melt-quenched amorphous niobium silicon lutetium oxynitride (Si/(Nb+Si+Lu) = 0.16, Lu/(Nb+Si+Lu) = 0.07, N/(N+O) = 0.1)
functional: ML-r2SCAN+rVV10
remark: a learned potential made the glass
formation energy: -2.76 eV per atom

melt-quenched amorphous Sb0.5Se0.17S0.33
functional: ML-r2SCAN+rVV10
remark: a learned potential made the glass
formation energy: -0.12 eV per atom